Learned estimates of DFT results for real and hypothetical materials (not calculations):

With ML-r²SCAN, we obtain for Tb9Zr3TiGa6Cu2 (No. 10) a Debye velocity of 2.43 km/s.
Calculations on Al15CrFe16Ag3Mo (No. 123) with ML-r²SCAN yield a Debye velocity of 3.73 km/s.
Calculations on BiTiSe (P3m1) with ML-r2SCAN+rVV10 yield a Debye velocity of 1.79 km/s.
With ML-r²SCAN, we obtain for Mg2AuSn3 (No. 166) a Debye velocity of 1.32 km/s.
Calculations on LaCoGa6 (P4/mmm) with ML-r²SCAN yield a Debye velocity of 2.82 km/s.
Calculations on C10H9AgBr3N3O3S (No. 2) with ML-r2SCAN+rVV10 yield a Debye velocity of 1.71 km/s.
With ML-r²SCAN, we obtain for Al3Cu (P-6m2) a Debye velocity of 3.57 km/s.
With ML-r²SCAN, we obtain for Ca9Zr2Ti4B3 (P-62m) a Debye velocity of 3.25 km/s.